Calculated results with some random noise added

formula	space group	system	functional	remark	result
4H-silicon carbide	-	pair made of a Ti atom occupying a Si lattice site and antisite Si on the C sublattice	approximate HSE06	-	E_bind (Si_{C}^{×} + Ti_{Si}^{×} -> (Si_{C}–Ti_{Si})^{×}, positive means attraction) 0.88 eV
monoclinic ZrO2	P21/c	La on Zr's site next to interstitial H	approximate HSE06	-	E_bind (La_{Zr}′ + H_{i}′ -> (La_{Zr}–H_{i})′′, positive means attraction) 0.1 eV
bixbyite indium oxide	-	pair made of a H interstitial defect and a Mo atom occupying an In lattice site	approximate HSE06	-	E_bind (Fermi level in the middle of the gap, positive means attraction) -0.97 eV
GaN (gallium nitride)	-	pair made of a vacancy on the Ga sublattice and a Sn atom occupying a Ga lattice site	approximate HSE06	-	E_bind (Fermi level at the valence band maximum, positive means attraction) -0.46 eV
ZnSe (zinc selenide)	-	pair made of a N atom occupying a Se lattice site and a Li atom occupying a Zn lattice site	approximate HSE06	-	E_CBM - E(-1/-2) 0.74 eV
MgO (magnesium oxide)	-	pair made of a Li atom occupying a Mg lattice site and an Al atom occupying a Mg lattice site	approximate HSE06	-	E_bind (Fermi level in the middle of the gap, positive means attraction) 0.18 eV
CdTe (cadmium telluride)	-	pair made of a vacancy on the Te sublattice and a Cl atom occupying a Te lattice site	approximate HSE06	the host may rearrange around Cl_Te–v_Te(+1)	E(+3/+1) - E_VBM 0.89 eV
α-alumina	R-3c, no. 167	Fe atom occupying an Al lattice site	approximate HSE06	-	E(-1/-2) - E_VBM 7.59 eV
AlN (aluminum nitride)	-	pair made of a Li atom occupying an Al lattice site and a Hf atom occupying an Al lattice site	approximate HSE06	-	E_CBM - E(0/-1) 4.27 eV
HfSiO4 (hafnium silicate)	I41/amd, no. 141	oxygen–hafnium divacancy	approximate HSE06	-	E(-2/-3) - E_VBM 4.56 eV
α-quartz SiO2	P3221	C on Si's site next to interstitial K	approximate HSE06	-	E(+2/+1) - E_VBM 0.78 eV
ZnO (zinc oxide)	-	vacancy on the Zn sublattice	approximate HSE06	-	E(-1/-2) - E_VBM 0.97 eV
cubic yttrium oxide	-	pair made of an O interstitial and a Si atom occupying an Y lattice site	approximate HSE06	the host may rearrange around Si_Y–O_i(+3)	E(+3/+1) - E_VBM 0.6 eV
C (carbon)	Fd-3m, no. 227	pair made of a substitutional S dopant and a substitutional Mg dopant	approximate HSE06	-	E_bind (Mg_{C}′ + S_{C}^{•} -> (Mg_{C}–S_{C})^{×}, positive means attraction) 5.11 eV
InGaZnO4 (IGZO)	P2/m, no. 10	pair made of a Li atom occupying a Zn lattice site and a Li atom occupying a Zn lattice site, an ordered alloy	approximate HSE06	-	E_bind (Li_{Zn}′ + Li_{Zn}^{×} -> (Li_{Zn}–Li_{Zn})′, positive means attraction) 0.41 eV
2H-tungsten diselenide	-	Ti atom occupying a W lattice site	approximate HSE06	-	E(-1/-2) - E_VBM 0.8 eV
rhombohedral lanthanum aluminate	-	pair made of a N atom occupying an O lattice site and a F atom occupying an O lattice site	approximate HSE06	the host may rearrange around F_O–N_O(+2)	E(+2/+1) - E_VBM 1.18 eV
Si (silicon)	-	pair made of a substitutional Zn dopant and a substitutional B dopant	approximate HSE06	-	E_bind (Fermi level in the middle of the gap, positive means attraction) 0.3 eV